ML estimates for materials that may not exist (not calculations)

KFr3Li12Ti4O16 (space group I4/m)
functional: ML-r2SCAN
hole mass: 4.5 m_e

C₁₉H₁₈ClFO (space group P1̄, no. 2)
functional: ML-r2SCAN+rVV10
hole mass: 10.6 m_e